Estimates, from a fitted model

# ML-estimated shear modulus [GPa]; ML-estimated enthalpy of formation from the elements [eV/atom]; ML-estimated bulk modulus [GPa]; ML-estimated θ_D [K]; ML-estimated volume per atom [Å³]
Pt0.01Zr1.99Ni2InBi 61, -0.62, 120, 331, 19.44
HfC<sub>0.909</sub>N<sub>0.058</sub> 196, -1.13, 250, 560, 12.63
Au<sub>3</sub>Ga 18.8, -0.12, 130, 141, 16.55
GaCu<sub>4</sub>Dy 55, -0.33, 110, 332, 14.61
Ta<sub>6</sub>Ga<sub>16</sub>Si<sub>7</sub> 69, -0.22, 110, 328, 17.15
Tb2(CO3)3 37.2, -2.52, 90, 407, 11.91
Fe<sub>2</sub>Pd 60, -0.07, 150, 347, 13.32
Pr2CaAl2O7 107, -3.62, 170, 592, 11.49
NaBN<sub>4</sub>O<sub>8</sub> 10.5, -0.72, 20, 289, 12.23
manganese fluorosilicate (space group C2/c) 27.9, -3.28, 29, 391, 12.30
Sb<sub>0.1</sub>Ce<sub>0.9</sub> 17.3, -0.35, 27, 147, 32.6
PdMg<sub>4</sub>Cs<sub>6</sub>Cl<sub>18</sub> 9.4, -2.03, 17, 183, 28.6
Si<sub>0.074</sub>Zn<sub>0.666</sub>Fe<sub>0.18</sub>Mg<sub>0.08</sub>Al<sub>1.99</sub>O<sub>4</sub> 103, -3.08, 210, 763, 9.59
MgSb 23.4, -0.37, 42, 248, 27.2
LaFe<sub>2</sub> 25.3, 0.00, 76, 223, 18.41
Dy<sub>0.95</sub>Ce<sub>0.05</sub> (space group P6<sub>3</sub>/mmc) 23.2, -0.04, 41, 174, 31.5